Rough figures, taken from calculations and perturbed at random

| Compound | Space group | System | Theory | Result |
|---|---|---|---|---|
| Al | Fm-3m | vacancy-assisted Ag on Al sites (with V_Al), fcc | approximate r2SCAN | kinetic barrier to long-range diffusion (in all three dimensions) 0.99 eV |
| zinc-blende GaP | - | Ge_Ga–V_Ga pair in the -2 charge state | approximate r2SCAN | kinetic barrier to long-range diffusion (in all three dimensions) 2.53 eV |
| Ga2O3 | C2/m | migration of interstitial manganese, β-phase, charge +2, unpaired electrons: 5 | approximate HSE06 | migration barrier (along [0 1 0]) 0.36 eV |
| fcc Ag | - | Cu(Ag) diffusing via V(Ag) | approximate r2SCAN | energy barrier for diffusion (excluding formation) (in all three dimensions) 1.07 eV |